None of the values below was calculated or measured; each is a machine-learned estimate of what the named method would yield. Some random noise has been added.

System: the Ge_Si substitutional defect in the interfacial region of HfSn/Si(100) (remark: an idealized interface); functional: ML-DFT-r2SCAN; dopant segregation energy (best interface site relative to the semiconductor interior, negative if the interface is preferred): -0.1 eV.
Question: For a complex of niobium at an interstitial site and hafnium at an interstitial site (Nb_i–Hf_i) in alpha-quartz SiO2 (No. 154), what is the binding energy (positive if they attract) (between neutral defects) in ML-DFT-HSE06? Answer: 1.8 eV.
The short answer is that the ML-DFT-HSE06 pairing energy (positive if bound) for neutral defects for Ba on Ga's site next to interstitial Cr in zinc-blende GaSb (F-43m) is about 1.67 eV.
Within ML-DFT-HSE06, the total binding energy (neutral cluster relative to all its separate neutral parts, positive if bound) for a vacancy whose nearest neighbours include one C and two Si in diamond-cubic germanium comes to -0.1 eV.
The ML-DFT-HSE06 number for the binding energy Eb for neutral defects (energy released on pairing) of a C–Ge defect pair (CSi–GeSi) in sinoite (Si2N2O) is about 1.20 eV.
